Machine-learning estimates, not calculations

crystal & symmetry & system & theory & result \\
\hline
wurtzite ZnO & P63mc & Ag on Zn's site next to P on Zn's site & ML-HSE06 & binding energy (positive if they attract) (between neutral defects) 2.27 eV \\
IGZO & P2/m, monoclinic & Be–vacancy complex (Be_Zn–V_Ga), long-range-ordered alloy & ML-predicted HSE06 & binding energy (positive if they attract) (Be_Zn(0) + v_Ga(-3) → Be_Zn–v_Ga(-3)) 0.12 eV \\
alpha-alumina & R-3c, rhombohedral & vacancy–O complex (V_Al–O_i) & estimated HSE06 & binding energy (positive if they attract) (v_Al(0) + O_i(+1) → v_Al–O_i(+1)) 2.59 eV \\
boron nitride & F-43m, cubic & Ti–Na complex (Ti_B–Na_i) & ML-estimated HSE06 & binding energy (positive if they attract) (Fermi level at the conduction band's bottom) 1.78 eV \\
monoclinic hafnium oxide & - & Mg–Te complex (Mg_Hf–Te_O) & ML-HSE06 & binding energy (positive if they attract) (between neutral defects) 3.95 eV \\
β-Si3N4 & P63/m & Ge on Si's site next to P on Si's site & ML-predicted HSE06 & binding energy (positive if they attract) (Ge_Si(0) + P_Si(+1) → Ge_Si–P_Si(+1)) 0.05 eV \\
m-zirconia & - & As–O complex (As_O–O_i) & ML-HSE06 & binding energy (positive if they attract) (As_O(-1) + O_i(-2) → As_O–O_i(-3)) 0.05 eV \\
fluorite calcium fluoride & - & Ta–Zr complex (Ta_Ca–Zr_Ca) & ML-estimated HSE06 & binding energy (positive if they attract) (Ta_Ca(+2) + Zr_Ca(+2) → Ta_Ca–Zr_Ca(+4)) -1.01 eV \\
gallium nitride & - & B–Nb complex (B_Ga–Nb_Ga) & ML-predicted HSE06 & binding energy (positive if they attract) (B_Ga(0) + Nb_Ga(+1) → B_Ga–Nb_Ga(+1)) 0.25 eV \\
rhombohedral lanthanum aluminate & R-3c, rhombohedral & Hf–Nb complex (Hf_Al–Nb_Al) & ML-predicted HSE06 & binding energy (positive if they attract) (between neutral defects) 0.32 eV \\
indium phosphide & - & Se–C complex (Se_P–C_i) & estimated HSE06 & binding energy (positive if they attract) (between neutral defects) 0.68 eV \\
α-quartz SiO2 & P3221 & interstitial F next to interstitial Li & ML-estimated HSE06 & binding energy (positive if they attract) (between neutral defects) 6.88 eV \\
zinc-blende GaAs & F-43m & Fe on Ga's site next to Si on As's site & ML-HSE06 & binding energy (positive if they attract) (Fermi level at mid-gap) -0.1 eV \\
aluminum arsenide & - & Re–Te complex (Re_Al–Te_As) & ML-estimated HSE06 & binding energy (positive if they attract) (Re_Al(0) + Te_As(+1) → Re_Al–Te_As(+1)) 0.36 eV \\
alpha-quartz germanium dioxide & - & Be–F complex (Be_Ge–F_O) & surrogate HSE06 & binding energy (positive if they attract) (Be_Ge(-1) + F_O(+1) → Be_Ge–F_O(0)) 2.11 eV \\
cubic yttrium oxide & - & B–Co complex (B_Y–Co_i) & ML-estimated HSE06 & binding energy (positive if they attract) (B_Y(+1) + Co_i(+3) → B_Y–Co_i(+4)) 0.67 eV \\